# Values estimated by a neural network for real and hypothetical materials

amorphous HfO2–Al2O3–Y2O3 (82.4 mol% HfO2, 12.9 mol% Al2O3, 4.7 mol% Y2O3) by ML-r²SCAN+rVV10 (remark: a learned potential made the glass) → material density 8.11 g/cm³
BeSn3S7 (space group Cmcm), S vacancy by ML-DD-RSH-CAM (remark: further charges may be stable) → (-1/0) CTL above the VBM 1.85 eV
ScIn5O4 (space group I4/mmm) by ML-r2SCAN meta-GGA → formation energy per atom -1.59 eV per atom
LaHgSe (space group P6_3/mmc) by ML-evGW0 → predicted VBM–CBM gap 0.36 eV
LiBaBr3Cl2 (space group P21) by ML-HSEsol → predicted VBM–CBM gap 2.90 eV
GaN(10-10)–WC interface by ML-r²SCAN with HSE06 band edges (remark: this method failed a lab check) → electron Schottky barrier 0.90 eV
Bi2RhS4F (space group C2/m) by ML-r²SCAN+rVV10 → conduction-band effective mass 0.44 m_e
TiPt2Zn (space group Pmmn) by ML-r2SCAN meta-GGA → formation energy per atom -0.87 eV per atom
LaOCl(001) [P4/nmm] on PbTe(100) [Fm-3m] by ML-r²SCAN+rVV10 with HSE06 band edges → valence band lineup (LaOCl measured from PbTe) -3.26 eV
Ba3Pt7Cu2 (space group R-3m) by ML-r2SCAN meta-GGA → unscreened plasma frequency 2.72 eV
Ga0.875In0.125As/GaSb0.5As0.5 interface (substrate: InP(001)) by ML-HSE06+SOC (remark: this method failed a lab check) → valence band lineup (In0.125Ga0.875As measured from GaAs0.5Sb0.5) -0.24 eV
KTa0.5Sb0.5O3/Ba0.5Sr0.5Zr0.25Ti0.75O3 on GdScO3(001) by an ML model of a dielectric-dependent hybrid+SOC (remark: this method failed a lab check) → conduction band lineup (Ba0.5Sr0.5Zr0.25Ti0.75O3 measured from KTa0.5Sb0.5O3) -0.97 eV
La2O3(110) [Ia-3] covered by Ru4Si3(010) [Pnma] by ML-r²SCAN+rVV10 (remark: this method failed a lab check) → work of separation 1.49 J/m^2
BaGa2O4 (barium gallate) (space group Cm), evaluated at temperature T = 300 K by ML-r2SCAN meta-GGA → κ_L (isotopically pure) 1.73 W/(m·K)
AgZnPS4 (space group P6_3), (11-20) facet, from the bulk band edges by ML-r2SCAN meta-GGA → ionization potential (IP) 6.34 eV
β-AlGaO3/β-Ga2O3 on β-AlIn0.25Ga0.75O3(−201) by an ML model of a dielectric-dependent hybrid+SOC (remark: this method failed a lab check) → valence band lineup (β-AlGaO3 measured from β-Ga2O3) -0.19 eV
amorphous Si68N32 (ρ = 2.450 g/cm³) by ML-r2SCAN meta-GGA (remark: a learned potential made the glass) → static relative permittivity 13.3
Zr3Be/a-Al2O3 interface, interfacial oxygen 7 nm⁻² by ML-r2SCAN meta-GGA (remark: a learned potential made the glass) → unrelaxed work of adhesion 2.44 J/m^2
Cu(100)/1L-MoS2 junction by ML-r²SCAN+rVV10 → rigid work of separation 1.12 J/m^2
NaLiLa4V2O12 (space group P312) by ML-r2SCAN meta-GGA → formation energy per atom -3.17 eV per atom
BaTmTlS2O2 (space group P3m1) by ML-r2SCAN meta-GGA → shear modulus G 29.8 GPa
V3Si (trivanadium silicide) (space group Pm-3n), interchange of one Si atom and one V atom, charge: 0 by ML-r2SCAN meta-GGA → energy required to interchange two atoms on nearby lattice sites 1.30 eV
Sc2Se3 (scandium(III) selenide) (space group C2/m), interstitial Sc (Sc_i) by ML-r²SCAN with HSE06 band edges (remark: further charges may be stable) → (0/+1) CTL above the VBM 1.37 eV
Ge/Ga0.5Al0.5As interface (substrate: InP(110)) by ML-HSE06+SOC (remark: this method failed a lab check) → valence band lineup (Ge measured from Al0.5Ga0.5As) 0.81 eV